{"formula": "AgHg2AlSe4", "sg": "I-42m", "xc": "ML-HSE", "total (electronic + ionic) dielectric constant": 15.4}
{"formula": "In₀.₅Ga₀.₅As₀.₈₇₅P₀.₁₂₅–AlAs₁₋ₓPₓ (x = 0.375) heterointerface grown on In₀.₆₂₅Al₀.₃₇₅As(001)", "xc": "ML-HSE06+SOC", "remark": "this method failed a lab check", "Ev(In₀.₅Ga₀.₅As₀.₈₇₅P₀.₁₂₅) - Ev(AlAs₀.₆₂₅P₀.₃₇₅) [eV]": 0.40}